Learned estimates of DFT results for possibly hypothetical materials

| Compound | Space group | System | Theory | Remark | Result |
|---|---|---|---|---|---|
| As15Cr | P-6m2 | neutral As vacancy, As-rich | ML-r2SCAN | - | formation enthalpy 0.9 eV |
| Ca2Ag8BiF8 | I4/mmm | - | ML-r2SCAN | - | predicted E_g 0.0 eV |
| crystalline Au3Pt/a-Al2O3 | - | - | ML-r2SCAN | a learned potential made the glass; this method failed a lab check | effective workfunction Φ_eff 5.4 eV |
| Ni2SnSb | P-6m2 | Sn and Sb on each other's sites, charge: 0 | ML-r2SCAN | - | ΔE for site exchange of a nearby atom pair 0.4 eV |
| Eu2BiMoSe2O12 | P-3m1 | - | ML-r2SCAN | - | B_0 102 GPa |
| P21/m ZrTe3(001) on Cmcm Sr2Ta2O7(010) | - | - | ML-r²SCAN+rVV10 with HSE06 band edges | this method failed a lab check | electron Schottky barrier 2.1 eV |
| Y3InGaBi3 (0001) surface | P-3m1 | - | ML-r2SCAN | - | DFT-r2SCAN CH3 adsorption energy 0.6 eV |
| largely disordered AlMo/a-HfSiO4 | - | - | ML-r2SCAN | a learned potential made the glass; this method failed a lab check | effective workfunction Φ_eff 4.0 eV |
| Ti2Mn6IrO27 | P21/m | - | ML-r2SCAN | - | shear modulus G 22 GPa |
| CuCaSbS4 | Cm | temperature: 300 K | ML-r2SCAN | - | lattice thermal conductivity κ_l in the absence of isotopic disorder 1.5 W/(m·K) |
| Ti4NbNi5 | P4/mmm | - | ML-r²SCAN, quasi-harmonic to first order | - | direction-averaged linear expansion coefficient α_L(300 K) computed with the r2SCAN functional 10 ppm/K |
| Ir9Pt7O17 | R-3m | neutral O vacancy, O-rich | ML-r2SCAN | - | formation enthalpy 2.4 eV |
| glassy Ge43Sb3S40Se14 | - | - | ML-r²SCAN+D3 | a learned potential made the glass | ΔE_form -0.2 eV/atom |
| Ba8UMo4N14 (111) surface | F-43m | - | ML-r2SCAN | - | surface energy 0.7 J/m² |
| Cu3TaSeS3 | R3m | Cr incorporated on the Cu sublattice (Cr_{Cu}) | an ML model of the study of a defect (r²SCAN, against HSE06's band edges) | further charges may be stable | formation energy of the defect with the Fermi level at mid-gap, under growth conditions that favour it 1.7 eV |
| P212121 Ag2SiO3(001) on R-3c GaF3(01-12), fit 2 | - | - | ML-r²SCAN+rVV10 with HSE06 band edges | - | valence band offset E_v(film) − E_v(substrate) 4.7 eV |